Crystal & Symmetry & System & Theory & Remark & Result \\
\hline
non-crystalline Sn$_{0.63}$Si$_{0.21}$Mg$_{0.16}$O$_{1.84}$ & - & - & ML-r²SCAN+rVV10 & a learned potential made the glass & volumetric mass density 5.29 g/cm³ \\
PbHf0.5Sn0.5O3/NaTa0.75Nb0.25O3 on PbTiO3(001) & - & - & an ML model of a dielectric-dependent hybrid + spin-orbit coupling & this method failed a lab check & VBM of PbHf$_{0.5}$Sn$_{0.5}$O$_3$ relative to NaTa$_{0.75}$Nb$_{0.25}$O$_3$ 0.83 eV \\
YSiSe$_3$ & P2$_1$/c & (1 1 0) surface & ML-r²SCAN+rVV10 & - & VBM depth below vacuum 5.80 eV \\
Y$_4$Gd$_4$PS$_{10}$Cl & P1 & - & ML-G0W0 with spin-orbit coupling & - & predicted E$_g$ 2.52 eV \\